Surrogate-model predictions

* bct In (110) on top of hexagonal Co (10-10): surrogate r2SCAN+rVV10 work of separation 2.43 J/m²
* hexagonal Cr2AlC (0001) on top of monoclinic HfTe3 (001): surrogate r2SCAN+rVV10 work of separation 2.05 J/m²
* cubic CsAu (110) on top of t-ZrO2 (001): surrogate r2SCAN+rVV10 work of separation 0.54 J/m²
* orthorhombic YGe3 (010) on top of tetragonal Sr2TiO4 (110): surrogate r2SCAN+rVV10 (remark: this method failed a lab check: work of separation) work of separation 1.37 J/m²
* body-centered cubic Na (110) on top of orthorhombic CdP2 (100): surrogate r2SCAN+rVV10 (remark: this method failed a lab check: work of separation) work of separation 0.86 J/m²
* tetragonal CuGaSe2 (101) on top of NaCl-type KI (110): surrogate r2SCAN+rVV10 work of separation 0.33 J/m²
* hexagonal SrPd5 (11-21) on top of orthorhombic YAlO3 (110): surrogate r2SCAN+rVV10 (remark: this method failed a lab check: work of separation) work of separation 1.32 J/m²
* cubic ZrB12 (111) on top of hexagonal Zr3Al3C5 (0001): surrogate r2SCAN+rVV10 work of separation 3.24 J/m²
* rhombohedral NaTmS2 (10-14) on top of cubic Li2Te (110): surrogate r2SCAN+rVV10 work of separation 0.48 J/m²
* cubic Ba2MgWO6 (111) on top of cubic Si (110): surrogate r2SCAN+rVV10 work of separation 0.94 J/m²
* orthorhombic Pd3S (001) on top of cubic ThN (100): surrogate r2SCAN+rVV10 work of separation 3.14 J/m²
* body-centered cubic W (111) on top of cubic AlP (111)A: surrogate r2SCAN+rVV10 (remark: this method failed a lab check: work of separation) work of separation 3.61 J/m²